Output of a DFT surrogate for possibly hypothetical materials.

When orthorhombic BeSnAsP (001) (I2$_1$2$_1$2$_1$) (from the bulk band edges) is calculated with ML-DFT-r2SCAN, the ionization potential (IP) is 5.20 eV.
When rhombohedral Ca$_3$N$_2$ (01$\bar{1}$2) (R$\bar{3}$c) (from the bulk band edges) is calculated with ML-DFT-r2SCAN, the ionization potential (IP) is 3.18 eV.
When orthorhombic Ba$_2$WO$_5$ (010) (Cmc2$_1$) (from the bulk band edges) is calculated with ML-DFT-HSE06, the ionization potential (IP) is 6.46 eV.
We ran ML-DFT-r2SCAN on trigonal NiZn$_2$F$_6$ (10$\bar{1}$1) (P$\bar{3}$1m) (from the bulk band edges) and found that its ionization potential (IP) is 8.50 eV.
When the (11-2) facet of Li4RhSnO6 (C2) (from the bulk band edges) is calculated with ML-DFT-r2SCAN, the ionization potential (IP) is 5.10 eV.
When the (112) surface of CuGaS2 (P-4m2) (from the bulk band edges) is calculated with ML-DFT-HSE06, the ionization potential (IP) is 5.85 eV.
When tetragonal NdZnSbO (112) (P4/nmm) (from the bulk band edges) is calculated with ML-DFT-HSE06 (remark: 4f levels left out), the ionization potential (IP) is 3.90 eV.
When monoclinic Na$_3$GaO$_3$ (001) (P2$_1$/c) (from the bulk band edges) is calculated with ML-DFT-HSE06, the ionization potential (IP) is 5.25 eV.
When the (100) surface of ZnSbAsO6 (P42nm) (from the bulk band edges) is calculated with ML-DFT-r2SCAN, the ionization potential (IP) is 8.52 eV.
When orthorhombic Mg$_2$SnO$_4$ (001) (Pnma) (from the bulk band edges) is calculated with ML-r²SCAN+rVV10, the ionization potential (IP) is 7.23 eV.
When tetragonal Rb$_2$SCl$_4$ (101) (I4/mmm) (from the bulk band edges) is calculated with ML-DFT-HSE06, the ionization potential (IP) is 5.99 eV.
When cubic ZrO$_2$ (111) (Fm$\bar{3}$m) (from the bulk band edges) is calculated with ML-DFT-r2SCAN, the ionization potential (IP) is 7.16 eV.